Approximate values from a learned model for real and hypothetical materials (not calculations)

At the ML-r²SCAN shifted to the HSE06 gap level, NaOCN (Ima2) shows an ideal solar cell efficiency for a 0.5 μm thick absorber with direct absorption only of 0.0 %.

At the ML-r²SCAN+rVV10 shifted to the HSE06 gap level, CsErS2 (P63/mmc) shows an ideal solar cell efficiency for a 0.5 μm thick absorber with direct absorption only of 0.3 %.

According to ML-r²SCAN shifted to the HSE06 gap, Nb3RhO9 (Cc) has an ideal solar cell efficiency for a 0.5 μm thick absorber with direct absorption only of 5.4 %.

At the ML-r²SCAN+U shifted to the HSE06 gap level, RuIr3Ti4O14 (Cm) shows an ideal solar cell efficiency for a 0.5 μm thick absorber with direct absorption only of 25.6 %.

According to ML-r²SCAN+rVV10 shifted to the HSE06 gap, C3F5N2RbO4S (P21/c) has an ideal solar cell efficiency for a 0.5 μm thick absorber with direct absorption only of 0.0 %.

According to ML-r²SCAN shifted to the HSE06 gap, Hf2ON2 (I4/mmm) has an ideal solar cell efficiency for a 0.5 μm thick absorber with direct absorption only of 1.4 %.

At the ML-r²SCAN shifted to the HSE06 gap level, V2CdO6 (Immm) shows an ideal solar cell efficiency for a 0.5 μm thick absorber with direct absorption only of 0.5 %.

At the ML-r²SCAN+rVV10 shifted to the HSE06 gap level, MgNaRbCl4 (P21/m) shows an ideal solar cell efficiency for a 0.5 μm thick absorber with direct absorption only of 0.1 %.

According to ML-r²SCAN shifted to the HSE06 gap, CuHf4SrNa2O11 (P21) has an ideal solar cell efficiency for a 0.5 μm thick absorber with direct absorption only of 0.0 %.

At the ML-r²SCAN shifted to the HSE06 gap level, SmBa2SbO6 (P21/c) shows an ideal solar cell efficiency for a 0.5 μm thick absorber with direct absorption only of 0.0 %.

At the ML-r²SCAN+rVV10 shifted to the HSE06 gap level, GdSr2Cl7 (P21/c) shows an ideal solar cell efficiency for a 0.5 μm thick absorber with direct absorption only of 0.0 %.

According to ML-r²SCAN shifted to the HSE06 gap, GaAuSiO5 (Aem2) has an ideal solar cell efficiency for a 0.5 μm thick absorber with direct absorption only of 0.2 %.

According to ML-r²SCAN+U shifted to the HSE06 gap, Mg30FeNbO32 (P4/mmm) has an ideal solar cell efficiency for a 0.5 μm thick absorber with direct absorption only of 0.7 %.

According to ML-r²SCAN+rVV10 shifted to the HSE06 gap, C10H8Br2HgN2O2 (C2/c) has an ideal solar cell efficiency for a 0.5 μm thick absorber with direct absorption only of 0.5 %.

According to ML-r²SCAN+rVV10 shifted to the HSE06 gap, Ba4AsPb2Se2Br7 (C2/m) has an ideal solar cell efficiency for a 0.5 μm thick absorber with direct absorption only of 16.3 %.

At the ML-r²SCAN shifted to the HSE06 gap level, CrLiCs2H6 (P-3m1) shows an ideal solar cell efficiency for a 0.5 μm thick absorber with direct absorption only of 0.1 %.

At the ML-r²SCAN shifted to the HSE06 gap level, SnS2O8 (P21/c) shows an ideal solar cell efficiency for a 0.5 μm thick absorber with direct absorption only of 0.0 %.

According to ML-r²SCAN+rVV10 shifted to the HSE06 gap, CsAs2S3 (Pmmn) has an ideal solar cell efficiency for a 0.5 μm thick absorber with direct absorption only of 9.9 %.

According to ML-r²SCAN shifted to the HSE06 gap, Hf2Pt2IrSb (I-42d) has an ideal solar cell efficiency for a 0.5 μm thick absorber with direct absorption only of 26.7 %.

At the ML-r²SCAN shifted to the HSE06 gap level, SnTa2CCl14 (P2) shows an ideal solar cell efficiency for a 0.5 μm thick absorber with direct absorption only of 1.8 %.

At the ML-r²SCAN shifted to the HSE06 gap level, ZrMg2O4 (R-3m) shows an ideal solar cell efficiency for a 0.5 μm thick absorber with direct absorption only of 0.1 %.

At the ML-r²SCAN+U shifted to the HSE06 gap level, SrSi6O11 (P63/mmc) shows an ideal solar cell efficiency for a 0.5 μm thick absorber with direct absorption only of 0.0 %.

According to ML-r²SCAN shifted to the HSE06 gap, K5SrSbO6 (P-31c) has an ideal solar cell efficiency for a 0.5 μm thick absorber with direct absorption only of 0.4 %.

At the ML-r²SCAN+rVV10 shifted to the HSE06 gap level, USr2Cu3O6 (C2/m) shows an ideal solar cell efficiency for a 0.5 μm thick absorber with direct absorption only of 1.8 %.